These calculated values have been blurred a little, so none is exact

When a complex of substitutional lanthanum on the aluminum sublattice and magnesium at an aluminum site in α-Al2O3 is calculated with approximate HSE06, the CBM-referenced depth of ε(0/-1) is 6.01 eV.
We ran approximate HSE06 on a nearest-neighbor pair of a vacancy on the magnesium site and a Ti_Mg substitution in rock-salt MgO and found that its +2/+1 thermodynamic level below the CBM is 6.43 eV.
When C on N's site next to a vacancy of N in Si2N2O [Cmc21] is calculated with approximate HSE06 (remark: C_N–v_N(+1) can rearrange into a lower defect; C_N–v_N(0) can rearrange into a lower defect; C_N–v_N can rearrange into a lower defect), the energy of the +1/0 transition below the conduction band bottom is 4.59 eV.
We ran approximate HSE06 on interstitial O next to interstitial O in cubic In2O3 and found that its +1/0 level below the conduction band minimum is 0.62 eV.
When Ga on Ge's site next to In on Ge's site in germanium is calculated with approximate HSE06, the ε(0/-1) measured down from the conduction band edge is 1.2 eV.
When a vacant Zn site next to a vacancy on the Zn site in InGaZnO4 [P2/m] (an ordered alloy) is calculated with approximate HSE06 (remark: v_Zn–v_Zn(-4) may not be converged; v_Zn–v_Zn can rearrange into a lower defect), the depth of the -3/-4 level below the CBM is 0.62 eV.
When a complex of Al at a Ga site and a C atom occupying a Ga site in wurtzite GaN [P63mc] is calculated with approximate HSE06 (remark: at or just beyond a band edge in HSE06), the charge transition level (+1/0) below the conduction band minimum is 0.11 eV.
When the Al_Si-V_O pair in α-quartz SiO2 is calculated with approximate HSE06, the transition level below conduction band (+1/-1) is 4.23 eV.